Estimates, from a fitted model

Each compound, then its ML-estimated second-order elastic constant C44 [gigapascals]
V0.9Cr0.1 is 34.9
MnClF is 17.0
Sr6CaI6O4 is 12.4
Cs3KPdCl8 is 6.5
Br6Cs3Gd is 4.89
K7Ti3Cl19 is 9.6
Cr0.9108S0.0092N is 182
CaCuH4 is 26.3